Machine-learning estimates, not calculations

We ran ML-estimated r2SCAN+rVV10 on CoPt (001) on NaMgF₃ (010) (remark: this method failed a lab check: work of separation) and found that its separation work is 0.83 J/m^2. We ran ML-estimated r2SCAN+rVV10 on ScAlCO (01-12) on CaO (100) and found that its separation work is 1.47 J/m^2. When Cd (10-10) on Ni₅Ge₃ (100) is calculated with ML-estimated r2SCAN+rVV10, the separation work is 2.35 J/m^2. We ran ML-estimated r2SCAN+rVV10 on P63/mmc Tb(10-10) on Fm-3m BaS(100) (remark: this method failed a lab check: work of separation) and found that its separation work is 0.73 J/m^2. When Ag₃Sn (001) on hexagonal Co (10-11) is calculated with ML-estimated r2SCAN+rVV10, the separation work is 2.69 J/m^2. We ran ML-estimated r2SCAN+rVV10 on Mo₂N (001) on zinc-blende BN (110) (remark: this method failed a lab check: work of separation) and found that its separation work is 1.98 J/m^2. When HoTl (100) on ThIr₅ (0001) is calculated with ML-estimated r2SCAN+rVV10, the separation work is 4.86 J/m^2. When Cu₃Al (100) on SrSb₂O₆ (10-11) is calculated with ML-estimated r2SCAN+rVV10 (remark: this method failed a lab check: work of separation), the separation work is 1.8 J/m^2. We ran ML-estimated r2SCAN+rVV10 on TaC (100) on ferroelectric orthorhombic HfO₂ (100) (remark: this method failed a lab check: work of separation) and found that its separation work is 1.91 J/m^2. We ran ML-estimated r2SCAN+rVV10 on Ir₂Si (010) on CdP₂ (100) (remark: this method failed a lab check: work of separation) and found that its separation work is 1.92 J/m^2. When Mo (110) deposited on Li₂CO₃ (001) (zabuyelite type) is calculated with ML-estimated r2SCAN+rVV10 (remark: this method failed a lab check: a work of adhesion's change between two substrates), the ideal work of separation (W_sep) is 0.51 J/m^2. We ran ML-estimated r2SCAN+rVV10 on Bi (0001) deposited on Sn-ended Ti₂SnC (0001) (211 MAX type) (remark: this method has passed no lab check, and failed one on pairs that react) and found that its ideal work of separation (W_sep) is 0.65 J/m^2.